Estimated by a model fitted to DFT

estimated r2SCAN+rVV10 predicts that the interface between Sr(111) and MgF₂(101) (remark: this method failed a lab check: a work of adhesion's change between two substrates) has a W_sep of 0.52 J/m².
estimated r2SCAN+rVV10 gives P63/mmc V2AlC(0001) on Im-3 CoSb3(110) (remark: this method failed a lab check: work of separation) a W_sep of 3.34 J/m².